Estimates, from a fitted model

Columns: ML-estimated energy gap [eV]; ML-estimated highest Γ-point phonon frequency [cm-1]; ML-estimated room-temperature thermal conductivity [W/(m K)]
Mn0.9Ge0.1Se2 | 1.43, 270, 1.96
Ba3FP3Se10 | 2.41, 530, 0.74
CsGaO3 | 4.18, 860, 1.62
HgBr0.05Cl0.95 | 3.34, 280, 0.480
Co0.43Ni0.57TiO3 (space group R-3) | 2.25, 730, 3.66
YBi2SSe4 | 0.69, 240, 0.74
Rb2SrTa2O7 | 3.82, 810, 1.77
Ba3SiSb2Se8 | 1.40, 430, 0.482